Surrogate-model predictions for possibly hypothetical materials (not first-principles results).

[ML-r2SCAN+rVV10] ZrHSCl (R3m, No. 160): mean electron effective mass = 1.24 m_e
[ML-r2SCAN] Tl2HfF6 (P-3m1): mean electron effective mass = 0.61 m_e
[ML-r2SCAN+rVV10] MnSb4SeS6 (C2/m): mean electron effective mass = 0.28 m_e
[ML-r2SCAN] Mg4CuO5 (R3m, No. 160): mean electron effective mass = 3.3 m_e